| Formula | Symmetry | System | Theory | Remark | Result |
|---|---|---|---|---|---|
| Al1 Ir5 | Cmmm | - | ML-r2SCAN meta-GGA | - | shear modulus 175 GPa |
| Mo2N contact on F-terminated diamond(110) | - | - | ML-r2SCAN with HSE06 band edges | this method failed a lab check | electron barrier 1.03 eV |
| SiC(110) [F-43m] deposited on hexagonal BaAgSb(11-20) | - | - | ML-r2SCAN+rVV10 with HSE06 band edges | - | valence offset (film less substrate) -1.62 eV |
| glassy Ge–Si–As–Te–Se (23 at.% Ge, 6 at.% Si, 29 at.% As, 36 at.% Te and 6 at.% Se) | - | - | ML-HSE06 hybrid DFT | a learned potential made the glass | estimated gap without tail states 1.47 eV |
| tetragonal FePd(001) on a perovskite YScO3(110) substrate | - | - | ML-r2SCAN+rVV10 | this method failed a lab check | work of separation 1.80 J/m² |
| O7 P2 Zr1 | P2_1/c | - | ML-HSE06 hybrid DFT | - | estimated band gap 6.56 eV |
| Au2 Sc1 Zn1 | P4/mmm | - | ML-PBEsol+SOC | - | resistivity at 300 K 20.3 μΩ cm |
| Nb4Ru5Ga | P4/mmm | - | ML-r2SCAN meta-GGA | - | plasma frequency 4.15 eV |
| crystalline RhCd on amorphous HfO2 | - | - | ML-r2SCAN meta-GGA | a learned potential made the glass; this method failed a lab check | effective work function 4.59 eV |
| C2 Ca1 O4 | Pmna | H_{i} defect | ML-DD-RSH-CAM | further charges may be stable | transition level above valence band (0/-1) 6.52 eV |
| Cu6 Li4 Ra5 Se20 Sn5 | C2 | - | ML-HSE06 hybrid DFT | - | estimated band gap 1.64 eV |
| Lu1 N3 W1 | Ama2 | at 300 K | ML-r2SCAN meta-GGA | - | isotopically pure lattice thermal conductivity 6.6 W/(m K) |